## Cs₂LiCoCl₆ (space group R3̄, #148)
ML-HSE06 hybrid DFT results
predicted band gap: 3.0 eV

## Hf₃Nb₂Pd (space group P3̄m1, #164)
ML-r2SCAN meta-GGA results
formation energy: -0.2 eV/atom

## Y₄Bi₂O₉ (space group I4/m, #87)
ML-r2SCAN meta-GGA results
shear modulus: 40 GPa

## Ba₇Ru (space group Cmmm, #65)
ML-r2SCAN meta-GGA results
formation energy: 0.0 eV/atom

## amorphous Ni60Zr40
ML-r2SCAN meta-GGA results
remark: a learned potential made the glass
density: 7.9 g/cm³

## a-SiO₂/(Ce,Ga)O_x/a-HfO₂ (Ce:Ga = 75:25 in the interlayer)
ML-r2SCAN meta-GGA results
remark: a learned potential made the glass; this method failed a lab check; the HfO2 is largely crystalline
threshold shift: -0.41 V

## In(101)/MoSe₂ monolayer junction
ML-r2SCAN+rVV10 with HSE06 band edges results
remark: this method failed a lab check
electron barrier: 0.4 eV

## Mg₃Mo₂O₉ (space group P2₁/m, #11), antisite Mo on the Mg sublattice (Mo_Mg)
ML-HSE06 hybrid DFT results
remark: further charges may be stable
transition level above valence band (+1/0): 4.4 eV

## P6₃/mmc Al₅C₃N(0001)/P6₃mc ZnO(0001)A interface
ML-r2SCAN+rVV10 results
remark: this method failed a lab check
work of separation: 2.3 J/m²

## Pb2(C2O4)Cl2 (space group P2221)
ML-r2SCAN meta-GGA results
bulk modulus: 37 GPa

## Ca₂AgLa₇ (space group I4/mmm, #139)
ML-r2SCAN meta-GGA results
formation energy: 0.0 eV/atom

## BiInO₃/K₀.₅Na₀.₅NbO₃, strained to PrScO₃ (001)
an ML model of a dielectric-dependent hybrid + spin-orbit coupling results
remark: this method failed a lab check
electron barrier from the first layer into the second: -1.1 eV

## RuAs₂ (space group Pnnm, #58), temperature: 300
ML-r2SCAN meta-GGA results
mean lattice thermal conductivity with one isotope of each element at 300 K by the Boltzmann equation in r2SCAN: 37 W/(m K)

## Nb₃Os/AlGaN₂(0001̄) stack
ML-r2SCAN meta-GGA results
interface energy: 0.9 J/m²

## NaAlSiO₄ (space group C2, #5)
ML-r2SCAN meta-GGA results
electronic permittivity: 2.3

## Rh (space group Fm-3m), dilute Os solute
ML-r2SCAN meta-GGA results
heat of solution from its element: 0.2 eV

## (011) SrErF₅ surface (space group P2₁/c, #14)
ML-r2SCAN+rVV10 results
remark: 4f levels left out
ionization potential: 8.5 eV

## Mg₃ScO (space group Pm3̄m, #221)
ML-r2SCAN meta-GGA results
formation energy: -1.1 eV/atom

## Pt7Cu on AlGaN2(0001)
ML-r2SCAN meta-GGA results
interface energy: 0.4 J/m²

## Zr₈₂Ir₁₈ glass
ML-r2SCAN meta-GGA results
remark: a learned potential made the glass
density: 8.4 g/cm³

## CsKCuPO4 (space group P21/c), neutral O vacancy, O-rich
ML-r2SCAN meta-GGA results
formation energy: 4.4 eV

## Cmce Ga(001) deposited on P4₂/mnm ZnF₂(110)
ML-r2SCAN+rVV10 with HSE06 band edges results
remark: this method failed a lab check
electron barrier: 1.0 eV

## Cs2Rb6TeSe3Br4Cl12 (space group P4/mmm)
ML-r2SCAN meta-GGA results
bulk modulus: 13 GPa

## VO(SbO₄) (space group Pnma, #62)
ML-r2SCAN meta-GGA results
electronic permittivity by r2SCAN: 4.0